Machine-learning estimates, not calculations

[surrogate HSE06] α-Ge, Li atom at an interstitial site beside As in place of one Ge atom: association energy for As_Ge(+1) + Li_i(+1) → As_Ge–Li_i(+2) = -0.33 eV
[ML-estimated HSE06] InGaZnO4 (space group P2/m), F at a site normally held by O with Re substituting for Ga as its nearest neighbour, an ordered alloy: binding energy of the neutral pair = 0.12 eV
[ML-predicted HSE06] polar orthorhombic HfO2, first-neighbour pair formed by one Si atom in place of a host O atom and a single Ca atom replacing Hf: complex binding energy with E_F at the conduction band's bottom = -0.66 eV
[ML-HSE06] hafnon (HfSiO4), first-neighbour pair formed by the Br-on-O substitution and one Al atom in place of a host Si atom: binding energy (positive if they attract) (Al_Si(0) + Br_O(+1) → Al_Si–Br_O(+1)) = 1.18 eV
[surrogate HSE06] silicon, Ag_Si-N_Si complex: neutral binding energy = 1.88 eV
[ML-HSE06] α-Al2O3 (space group R-3c), Be on Al's site next to F on O's site: pair binding energy for a Fermi level at mid-gap = 1.02 eV
[ML-estimated HSE06] alpha-quartz SiO2 (space group P3221), Be interstitial directly beside the V_O defect: binding energy of the pair in charge state +1 = 1.82 eV
[ML-predicted HSE06] C (space group Fd-3m), Si on C's site next to interstitial K: binding energy of the complex formed via Si_C(0) + K_i(+1) + 2 e⁻ → Si_C–K_i(-1) = -0.11 eV
[ML-predicted HSE06] zinc-blende GaAs, nearest-neighbor pair of Se in place of one As atom and an O atom occupying an As site: reaction energy gain for O_As(-1) + Se_As(+1) → O_As–Se_As(0) = 0.71 eV
[surrogate HSE06] HfZrO4 (space group Pc), Cd on Zr's site next to interstitial O, an ordered alloy: binding energy (positive if they attract) (between neutral defects) = 1.2 eV
[ML-estimated HSE06] fluorite CaF2, In substituting for Ca next to substitutional Ti on the Ca sublattice: binding energy (positive if they attract) (In_Ca(+1) + Ti_Ca(+2) → In_Ca–Ti_Ca(+3)) = -0.47 eV
[ML-estimated HSE06] zinc-blende GaSb (space group F-43m), tungsten replacing a gallium atom beside silicon on the antimony site: binding energy with the Fermi level at mid-gap = 0.35 eV
[ML-HSE06] tetragonal SrTiO3, B_Sr-Si_Ti complex: binding energy (positive if they attract) (B_Sr(+1) + Si_Ti(0) → B_Sr–Si_Ti(+1)) = 0.13 eV
[estimated HSE06] bulk 2H-MoS2, complex of C at a Mo site and substitutional Cu on the Mo sublattice: binding energy for C_Mo(0) + Cu_Mo(-1) → C_Mo–Cu_Mo(-1) = 0.87 eV
[ML-estimated HSE06] rutile SnO2, Y_Sn-Cu_i complex: binding energy (positive if they attract) (Y_Sn(0) + Cu_i(+2) → Y_Sn–Cu_i(+2)) = 1.15 eV
[ML-estimated HSE06] monoclinic Ga2O3, P atom occupying a Ga site paired with Si replacing a Ga atom: binding energy with pair and constituents neutral = 0.21 eV
[surrogate HSE06] wurtzite BeO, chlorine atom occupying an oxygen site next to interstitial nitrogen: complex binding energy, Cl_O(+1) + N_i(-3) → Cl_O–N_i(-2) = 3.37 eV
[ML-predicted HSE06] A-La2O3, complex of Zn on the La sublattice and one Ta atom in place of a host La atom at nearest-neighbour separation: binding energy, neutral complex from neutral partners = 4.06 eV
[ML-predicted HSE06] CuAu-I ordered InGaAs2, Hf occupying one In site and one Be atom in an interstitial position side by side, an ordered alloy: binding energy (positive if they attract) (Fermi level at the valence band's top) = -0.64 eV
[estimated HSE06] wurtzite GaN, 1NN complex of substitutional Ca on the Ga site with Si occupying one N site: binding energy, neutral complex from neutral partners = 1.21 eV
[surrogate HSE06] wurtzite ZnO, Li on Zn's site next to interstitial Be: binding energy (positive if they attract) (Li_Zn(-1) + Be_i(+2) → Li_Zn–Be_i(+1)) = 1.87 eV
[ML-HSE06] cubic BN, W substituting for B beside a F atom occupying a N site: energy released by the reaction F_N(0) + W_B(-1) → F_N–W_B(-1) = 3.68 eV
[estimated HSE06] wurtzite AlN (space group P63mc), nearest-neighbour pair of As occupying one N site and one N atom in place of a host Al atom: binding energy associated with As_N(0) + N_Al(-1) → As_N–N_Al(-1) = 2.68 eV
[ML-predicted HSE06] β-Si3N4, Zr on Si's site next to interstitial O: E_B (neutral) = 0.95 eV